ML-DFT (r2SCAN) predicts that Fe43Mo27Si22W8 metallic glass (remark: a learned potential made the glass) has a dens. of 8.86 g cm⁻³.
ML-r2SCAN+rVV10 gives amorphous Ge28Ti20Se52 (remark: a learned potential made the glass) a dens. of 4.58 g cm⁻³.
ML-DFT (r2SCAN) gives amorphous W69Ti11Al20 (remark: a learned potential made the glass) a dens. of 14.31 g cm⁻³.
ML-r2SCAN+rVV10 gives amorphous Hf76Zn17La7 oxide (remark: a learned potential made the glass) a dens. of 8.80 g cm⁻³.